Within ML-RPBE, the (01-12) surface of Nb13Pd3 in R-3m is found to have a *CH$_{3}$ adsorption energy ΔE from RPBE of 0.1 eV.
a (001)-oriented orthorhombic WV$_{3}$ surface in #65 was studied in an ML model of the study of adsorption in HSE06+D4 (starting from r²SCAN's structures), where its F adsorption energy (HSE06+D4) equals -2.4 eV.
a (010)-oriented orthorhombic Bi$_{3}$Pd surface in #23 was studied in ML-r2SCAN, where its H adsorption energy (r2SCAN) equals 0.4 eV.
a (201)-oriented orthorhombic AlAg$_{4}$La surface in #65 was studied in an ML model of the study of adsorption in HSE06 (starting from r²SCAN's structures), where its E$_{ads}$(O) from HSE06 equals -1.9 eV.
a (100)-oriented cubic RhNiSr$_{2}$O$_{6}$ surface in #225 was studied in ML-RPBE, where its *CH$_{3}$ adsorption energy ΔE from RPBE equals 0.0 eV.
a (110)-oriented cubic Ag$_{2}$Zn$_{3}$Ba$_{9}$ surface in #221 was studied in ML-RPBE, where its ΔE_S (RPBE) equals -2.9 eV.
a (001)-oriented tetragonal Y$_{5}$B surface in #87 was studied in ML-RPBE, where its ΔE_H (RPBE) equals -0.9 eV.
Within ML-RPBE, a (110)-oriented orthorhombic WLaSi$_{2}$ surface in #63 is found to have a ΔE_S (RPBE) of -2.2 eV.
Within an ML model of the study of adsorption in HSE06+D4 (starting from r²SCAN's structures), a (201)-oriented tetragonal CoFe$_{2}$B$_{2}$ surface in #127 is found to have a CO adsorption energy (HSE06+D4) of -1.8 eV.
Within an ML model of the study of adsorption in HSE06 (starting from r²SCAN's structures), a (111)-oriented cubic Li$_{2}$Ir$_{2}$Si$_{3}$Ga surface in #224 is found to have an E$_{ads}$(O) from HSE06 of -0.9 eV.
Within ML-RPBE, a (010)-oriented monoclinic HgAg$_{2}$GeTe$_{3}$Se surface in #8 is found to have a ΔE_H (RPBE) of 0.7 eV.
a (001)-oriented orthorhombic SnCa$_{4}$Ir$_{4}$Mn$_{5}$ surface in #59 was studied in an ML model of the study of adsorption in HSE06 (starting from r²SCAN+rVV10's structures), where its E$_{ads}$(H) from HSE06 equals -0.6 eV.
Within ML-r2SCAN, the (001) surface of AgAl3Sb2Te2 in P-4m2 is found to have a H adsorption energy (r2SCAN) of 1.5 eV.
a (111)-oriented cubic MoTiBa$_{2}$O$_{6}$ surface in #225 was studied in ML-r2SCAN, where its H adsorption energy (r2SCAN) equals -0.7 eV.
a (311)-oriented cubic Zn$_{6}$Hf$_{6}$N surface in #227 was studied in an ML model of the study of adsorption in HSE06 (starting from r²SCAN's structures), where its energy of adsorption of CO from the Heyd–Scuseria–Ernzerhof (HSE06) functional equals -3.5 eV.
Within ML-r2SCAN, a (001)-oriented tetragonal HgHWBr surface in #85 is found to have a F adsorption energy (r2SCAN) of 0.5 eV.